Estimates for ideal, clean interfaces

Compound, Theory, Remark, Work of separation [J/m²]
orthorhombic Pt3Ge2(101) on a cubic Fe(110) substrate, ML-predicted r²SCAN+rVV10, -, 3.22
MAX-phase Ti2AlN(0001) on a rhombohedral MoB2(10-14) substrate, ML-predicted r²SCAN+rVV10, -, 5.04
cubic ZrN(100) on a rhombohedral SmSI(0001) substrate, ML-predicted r²SCAN+rVV10, this method failed a lab check: work of separation, 0.63
tetragonal AcOBr(001) on a rhombohedral Ca2PI(10-14) substrate, ML-predicted r²SCAN+rVV10, -, 0.54
cubic ZrN(100) on a trigonal Ni2In3(01-11) substrate, ML-predicted r²SCAN+rVV10, -, 1.53
orthorhombic Sr2SnS4(100) on a pyrochlore Ca2Nb2O7(110) substrate, ML-predicted r²SCAN+rVV10, -, 0.83
cubic HfN(100) on a cubic Lu2Ti2O7(100) substrate, ML-predicted r²SCAN+rVV10, this method failed a lab check: work of separation, 1.81
Cmcm YSi(111) on C2/m MgMoO4(110), ML-predicted r²SCAN+rVV10, this method failed a lab check: work of separation, 0.81
cubic Mo3Ge(100) on a bcc Li(100) substrate, ML-predicted r²SCAN+rVV10, -, 2.22
orthorhombic PtSi(011) on a fcc Ni(111) substrate, ML-predicted r²SCAN+rVV10, -, 3.47
hexagonal TiB2(10-11) on a fcc Al(110) substrate, ML-predicted r²SCAN+rVV10, -, 2.65
cubic Ni3Ge(111) on a cubic YZn(111) substrate, ML-predicted r²SCAN+rVV10, -, 3.2
hexagonal Zr5Al3C(10-10) on a cubic Ge(100) substrate, ML-predicted r²SCAN+rVV10, this method failed a lab check: work of separation, 2.53
fcc Pt(111) on a SiO2(001) (P41212) substrate, ML-predicted r²SCAN+rVV10, this method failed a lab check: work of separation, 1.64
I4/mmm TiAl3(101) on Fm-3m RaF2(111), ML-predicted r²SCAN+rVV10, this method failed a lab check: work of separation, 0.9
orthorhombic Sr2Nb2O7(010) on a tetragonal Cu2S(101) substrate, ML-predicted r²SCAN+rVV10, -, 0.49
I-42d CaGeN2(001) on P-3m1 SrMg2As2(0001), ML-predicted r²SCAN+rVV10, -, 1.26
C2/m TaSb2(10-1) on Pm-3m NdZn(100), ML-predicted r²SCAN+rVV10, -, 2.26
rhombohedral Ni3S2(10-11) on a trigonal CaZn2As2(10-11) substrate, ML-predicted r²SCAN+rVV10, this method failed a lab check: work of separation, 0.86
trigonal Ag2F(01-11) on a tetragonal PbTiO3(100) substrate, ML-predicted r²SCAN+rVV10, this method failed a lab check: work of separation, 1.23
cubic ZnSe(100) on a cubic PbS(100) substrate, ML-predicted r²SCAN+rVV10, -, 0.5
orthorhombic FeAl6(100) on a monoclinic Ga2O3(100) substrate, ML-predicted r²SCAN+rVV10, this method failed a lab check: work of separation, 1.04
Fd-3m LuIr2(111) on P63/mmc InSe(0001), ML-predicted r²SCAN+rVV10, this method failed a lab check: work of separation, 1.62
CaO(001)–Os(0001) interface, ML-predicted r²SCAN+rVV10, this method failed a lab check: a work of adhesion's change between two substrates, 0.98